Values estimated by a neural network for materials that may not exist.

At the ML-DFT (r2SCAN) level, YAs in contact with ZnO(10-10) shows an energy per unit interface area of -1.01 J m⁻². According to ML-r2SCAN+rVV10, amorphous Al64Ni36 oxide (remark: a learned potential made the glass) has an E of 142 GPa. According to ML-r2SCAN+rVV10 with HSE06 band edges, monolayer BiOCl on HfN(100) (remark: this method failed a lab check) has a Schottky barrier height for electrons of -0.78 eV. At the ML-DFT (r2SCAN) level, cobalt-tantalum-phosphorus metallic glass (48 at.% Co, 30 at.% Ta and 22 at.% P) (remark: a learned potential made the glass) shows an energy of formation ΔEf of -0.33 eV/atom. According to ML-HSE06 with spin-orbit coupling where it matters, over all directions, Bi2Se2O7 (Cm, No. 8) has an electron effective mass m* of 0.82 m_0. At the ML model of the study of a defect (r2SCAN+rVV10, against HSE06's band edges) level, the Fe interstitial in ordered Sb2Se0.75S2.25 (P-1, No. 2) (remark: further charges may be stable) shows an E_form (mid-gap Fermi level, growth conditions favoring the defect) of 1.04 eV. According to ML-r2SCAN+rVV10, a-Zn-Sn-Ga-O (cation ratio Zn:Sn:Ga = 48:37:15) (remark: a learned potential made the glass) has an E of 114 GPa. According to ML-r2SCAN with HSE06 band edges, substitutional C on the S site in CuBS2 (I-42d, No. 122) (remark: further charges may be stable) has an ε(1+/0) − Ev of 0.27 eV. According to ML-DFT (r2SCAN), Sr6In6Cu7NiC4 (P-62m) has a K0 of 59 GPa. At the ML-r2SCAN with HSE06 band edges level, a F vacancy defect in AgCaSF (P4/nmm, No. 129) (remark: further charges may be stable) shows an ε(1+/0) − Ev of 2.25 eV. According to ML-r2SCAN+rVV10, the Y(0001)–YTaO4(−111) (M′-fergusonite structure) interface (remark: this method failed a lab check) has a work of separation of 1.91 J m⁻². According to ML-DFT (r2SCAN), the (10-12) surface of Ba5Sr2Au2 (P-3m1) has a γ_surf of 0.33 J m⁻². At the ML-r2SCAN+rVV10 level, amorphous Zn77Sb13W10 oxide (remark: a learned potential made the glass) shows an energy of formation ΔEf of -1.69 eV/atom. According to ML-r2SCAN with HSE06 band edges, TaNi2Ga in contact with Si(001) (remark: this method failed a lab check) has a Schottky barrier height for electrons of 0.47 eV. According to ML-r2SCAN+rVV10 with HSE06 band edges, monolayer PdS2 on NiSi2(111) (remark: this method failed a lab check) has a Schottky barrier height for electrons of 0.69 eV. At the ML-r2SCAN+rVV10 level, orthorhombic TaNi3(100)/monoclinic NbSb2(10-1) (remark: this method failed a lab check) shows a work of separation of 2.40 J m⁻².